Estimates, from a fitted model

Columns: ML-estimated band gap [eV]; ML-estimated bulk modulus [gigapascals]; ML-estimated melting temperature [K]; ML-estimated thermal conductivity [W/(cm K)]; ML-estimated highest Γ-point phonon frequency [cm-1]
AgAl(PS3)2: 2.83 33.1 931 0.018 630
ordered Sr0.5Ca0.5H2: 3.84 43.2 1199 0.039 1200
Co2.94Fe0.06Ge2S2: 0.45 118 1178 0.028 410
BiSe0.84S0.16I: 1.31 23.3 804 0.0057 240
NaO15: 2.47 11.9 300 0.015 1500
Ca2ZnFe2Se2O2: 1.62 73 1558 0.024 510
Ba2FeSbO6: 2.13 159 1943 0.048 720
Pr1.65Cu0.5Se2.5: 1.51 67 1694 0.011 210
Ba2CdS5: 2.57 39.9 1253 0.011 410
Cu1.95Ag0.05FeGeO4: 2.00 115 1235 0.023 730
Ge4MoSe7: 1.43 31.5 960 0.016 340
Na0.94K0.06TaN2: 2.18 139 1800 0.069 710
K6Ta3.23Nb0.77S22: 1.96 18.7 959 0.010 510
GeNaO4Rh0.2Sm0.8: 2.98 94 1525 0.017 840
BaSn0.01Sr0.99SbF: 1.33 36.1 1474 0.012 210
AsGeO: 2.08 29.3 968 0.051 640
Ga1.6Cu0.16S2.84: 2.59 46.4 1324 0.029 410
C4H19Cs19Cd7N4S19: 2.92 17.0 717 0.0058 2000
KSmTe2: 2.19 28.6 1545 0.018 150
Fe0.75Ga2.25O4: 2.78 193 1819 0.064 740
In3NbO8: 3.46 171 1903 0.028 810
CsPbBr0.33Cl2.67 (Pnma): 2.84 19.2 797 0.0032 190
Mn2AsClO4: 3.84 72 1429 0.027 810
CeFe4Co3O12: 1.33 188 1655 0.059 670